Estimates for ideal, clean interfaces

## I4/mmm Y2BiO2(001) on I4/mmm Tb2O2Te(101)
ML-predicted r²SCAN+rVV10 results
remark: this method failed a lab check: work of separation
work of separation per unit area: 1.5 J/m²

## P6₃/mmc Re (0001)/Pm3̄m ErMg (111) interface
ML-predicted r²SCAN+rVV10 results
work of separation per unit area: 3.4 J/m²